Compound; Space group; Method; Cohesive energy per atom [eV atom⁻¹]
CaIrTi; P-6m2, no. 187; ML-DFT-r2SCAN; 5.2